Formula; Space group; Case; Theory; Remark; Result
Ru₂In₁₀Zr₈Mg₃Ba₉; P4̄m2; -; ML-r²SCAN; -; predicted bandgap 0.00 eV
praseodymium nitride Pr₂N; R3̄m; (0001) face; ML-DFT-LDA; -; work function Φ 3.74 eV
I-42d CuGaTe2(110) on I-42m Cu2CdSiTe4(001); -; -; ML-r2SCAN+rVV10 with HSE06 band edges; -; valence band offset E_v(CuGaTe₂) − E_v(Cu₂CdSiTe₄) -0.13 eV
amorphous Zr₀.₄₃Ca₀.₃₁Sr₀.₂₆O₁.₄₃; -; -; ML-r2SCAN with HSE06's shift; "a learned potential made the glass; this method failed a lab check"; predicted Tauc bandgap E_g 5.17 eV
barium mercury germanide BaHgGe; P6₃mc; -; ML-r²SCAN; -; B_0 42.4 GPa
SnNbF7; P21/m; -; ML-HSE; -; ε_inf 2.87
monolayer α-In2Se3 (tetrahedral In down) on Sn(101); -; -; ML-r2SCAN+rVV10; -; rigid work of separation 0.28 J/m^2
NaRb₂AsF₆; Fm3̄m; -; ML-r²SCAN; -; electron effective mass 1.96 mₑ
Pd-Pt-In compound Pd₃PtIn₄; R3; -; ML-r²SCAN; -; shear modulus μ 39.7 GPa
ordered CaSe₀.₇₅S₀.₂₅; P4/mmm; -; ML-r2SCAN and r2SCAN+rVV10; -; ε_s 10.9
BaCo₃Sb₄O₁₄; P2₁/c; -; ML-r2SCAN+U; -; heat of formation -1.76 eV/atom
francium chromium gallium oxide Fr₃Cr₂GaO₆; Cc; -; ML-r²SCAN; -; predicted bandgap 1.67 eV
Li-Zr-Ir-Sn compound LiZrIrSn; F4̄3m; -; ML-r²SCAN; without LO-TO splitting; maximum zone-center phonon frequency (no LO-TO splitting) 344 cm-1
BiIr₃TiZr₂Sb₂ (110); I4̄m2; from the bulk band edges; ML-HSE; -; ionization potential 4.35 eV
AlCrO4F; C2/m; -; ML-r2SCAN+rVV10; without LO-TO splitting; maximum zone-center phonon frequency (no LO-TO splitting) 1072 cm-1
brenkite (Ca₂CO₃F₂); -; paired Ca-on-C and C-on-Ca antisites, charge: 0; ML-r²SCAN; -; formation energy of a close antisite pair 5.25 eV
LaFeSi; P-6m2; (10-11) surface; ML-r²SCAN; -; carbon adsorption energy calculated with the r²SCAN functional 1.77 eV
Cd2SiO4; Fddd; interstitial Co; an ML model of the study of a defect (r2SCAN, against HSE06's band edges); further charges may be stable; ΔE_f of the defect at midgap under optimal growth conditions for its formation 0.60 eV
Ge₁₅TcO₃₂; P1; -; ML-HSE; -; predicted bandgap 3.00 eV
AsPt₄W₂O₉; P1̄; -; ML-r2SCAN+U+rVV10; -; shear modulus μ 54 GPa
BaGeBi₄NiSnSi₁₂O₃₆; P3; -; ML-HSE; -; predicted bandgap 5.02 eV
SiC(110) (zinc blende type)/Re(0001) interface; -; -; ML-r2SCAN+rVV10; this method failed a lab check; work of separation W_sep 3.95 J/m^2
amorphous Ga₀.₀₉Te₀.₆₃Se₀.₂₈; -; -; ML-r2SCAN with HSE06's shift; "a learned potential made the glass; this method failed a lab check"; predicted Tauc bandgap E_g 0.64 eV
CaSnO₃(010) (Pnma) covered by ZrGeTe₄(010) (Cmc2₁), fit 4; -; -; ML-r2SCAN+rVV10; this method failed a lab check; work of separation W_sep 0.42 J/m^2